ScFe4Au4(210) surface (I4/mmm)
functional: ML-r²SCAN
work function: 4.29 eV